Estimates for ideal, clean interfaces

Compound & Method & Remark & Result \\
\hline
orthorhombic vanadium monoboride (111) on a hexagonal KSnAs (10-10) substrate & surrogate r²SCAN+rVV10 & this method failed a lab check: work of separation & work of interfacial separation 1.38 J/m² \\
P21/m HfSe3(001) on Fd-3m Ca2Ta2O7(110) & surrogate r²SCAN+rVV10 & - & work of interfacial separation 0.31 J/m² \\
P63/mmc Ti2GaN(0001) on Pnma Cr3C(010) & surrogate r²SCAN+rVV10 & - & work of interfacial separation 5.89 J/m² \\
monoclinic HgCdO$_{2}$ (11-1) on an orthorhombic calcium chloride (100) substrate & surrogate r²SCAN+rVV10 & - & work of interfacial separation 0.83 J/m² \\
hexagonal trititanium aluminide (0001) on a rhombohedral La$_{4}$Ti$_{3}$O$_{12}$ (0001) substrate & surrogate r²SCAN+rVV10 & this method failed a lab check: work of separation & work of interfacial separation 2.19 J/m² \\
cubic triiron silicide (111) on a cubic cesium lead fluoride (100) substrate & surrogate r²SCAN+rVV10 & this method failed a lab check: work of separation & work of interfacial separation 1.56 J/m² \\
Pb(111) on Li3PO4(110) (lithiophosphate structure) & surrogate r²SCAN+rVV10 & this method failed a lab check: a work of adhesion's change between two substrates & work of separation (WoS) 0.32 J/m² \\
Fm-3m ZrN(100) on R-3m NaRhO2(0001) & surrogate r²SCAN+rVV10 & this method failed a lab check: work of separation & work of interfacial separation 0.52 J/m² \\
cubic YMg (111) on a cubic LaMg$_{3}$ (111) substrate & surrogate r²SCAN+rVV10 & - & work of interfacial separation 2.52 J/m² \\
tetragonal pentavanadium trisilicide (100) on a cubic titanium carbide (100) substrate & surrogate r²SCAN+rVV10 & - & work of interfacial separation 3.4 J/m² \\
cubic yttrium monoselenide (100) on a cubic neodymium monotelluride (100) substrate & surrogate r²SCAN+rVV10 & - & work of interfacial separation 0.6 J/m² \\
Pm-3m SrHg(100) on Pm-3m HoRh(110) & surrogate r²SCAN+rVV10 & - & work of interfacial separation 1.83 J/m² \\
tungsten (110) (Im-3m) on a trigonal Ti$_{3}$O (0001) substrate & surrogate r²SCAN+rVV10 & - & work of interfacial separation 5.94 J/m² \\
rhombohedral antimony telluride (0001) on a hexagonal tungsten disulfide (0001) substrate & surrogate r²SCAN+rVV10 & - & work of interfacial separation 0.27 J/m² \\
orthorhombic calcium sulfate (001) on a rhombohedral KHoS$_{2}$ (0001) substrate & surrogate r²SCAN+rVV10 & - & work of interfacial separation 0.23 J/m² \\
cubic copper (100) on a hexagonal pentatitanium trisilicide (10-11) substrate & surrogate r²SCAN+rVV10 & - & work of interfacial separation 3.28 J/m² \\
cubic diiridium phosphide (111) on a tetragonal Nb$_{4}$O$_{5}$ (101) substrate & surrogate r²SCAN+rVV10 & - & work of interfacial separation 2.65 J/m² \\
film of sodium (110) on rhodium silicide (110) & surrogate r²SCAN+rVV10 & this method has passed no lab check, and failed one on pairs that react & work of separation (WoS) 1.59 J/m² \\
cubic platinum (100) on a monoclinic tantalum trisulfide (10-1) substrate & surrogate r²SCAN+rVV10 & - & work of interfacial separation 1.46 J/m² \\
cubic niobium nitride (100) on an orthorhombic barium chloride (100) substrate & surrogate r²SCAN+rVV10 & this method failed a lab check: work of separation & work of interfacial separation 0.54 J/m² \\
cubic iron monosilicide (100) on a hexagonal lithium peroxide (10-12) substrate & surrogate r²SCAN+rVV10 & - & work of interfacial separation 3.94 J/m² \\
tetragonal Nb$_{4}$O$_{5}$ (100) on a hexagonal barium nickelate (11-20) substrate & surrogate r²SCAN+rVV10 & this method failed a lab check: work of separation & work of interfacial separation 3.4 J/m² \\
orthorhombic FeAl$_{6}$ (001) on an orthorhombic Y$_{3}$TaO$_{7}$ (110) substrate & surrogate r²SCAN+rVV10 & this method failed a lab check: work of separation & work of interfacial separation 1.73 J/m² \\
hexagonal niobium disilicide (0001) on a rhombohedral PtCoO$_{2}$ (0001) substrate & surrogate r²SCAN+rVV10 & - & work of interfacial separation 6.56 J/m² \\
Fm-3m ScS(100) on P4/nmm NdOBr(001) & surrogate r²SCAN+rVV10 & this method failed a lab check: work of separation & work of interfacial separation 0.38 J/m² \\
cubic NdPt$_{2}$ (100) on a tetragonal platinum(II) sulfide (101) substrate & surrogate r²SCAN+rVV10 & this method failed a lab check: work of separation & work of interfacial separation 2.37 J/m² \\
trigonal hafnium ditelluride (0001) on a hexagonal SrAs (10-10) substrate & surrogate r²SCAN+rVV10 & this method failed a lab check: work of separation & work of interfacial separation 0.65 J/m² \\
rhombohedral diyttrium carbide (0001) on a hexagonal aluminum diboride (0001) substrate & surrogate r²SCAN+rVV10 & - & work of interfacial separation 4.02 J/m² \\
orthorhombic Pd$_{3}$S (001) on a cubic strontium selenide (100) substrate & surrogate r²SCAN+rVV10 & this method failed a lab check: work of separation & work of interfacial separation 1.36 J/m² \\
cubic lanthanum (111) on a cubic ErMg (110) substrate & surrogate r²SCAN+rVV10 & - & work of interfacial separation 1.83 J/m² \\
Pm-3m VRh3(100) on I4/mmm Li2CN2(101) & surrogate r²SCAN+rVV10 & this method failed a lab check: work of separation & work of interfacial separation 0.78 J/m² \\
Cmc21 Ca3Ti2O7(100) on Pm-3m CsPbCl3(100) & surrogate r²SCAN+rVV10 & - & work of interfacial separation 0.88 J/m² \\